Approximate values from a learned model (not first-principles results)

With ML-HSE06 hybrid DFT, we obtain for LaGaZrO5 (C2/c) a ΔHf of -3.1 eV per atom.
With ML-r2SCAN meta-GGA, we obtain for NaSr15Ir8Ta8O48 (P1) a ΔHf of -2.6 eV per atom.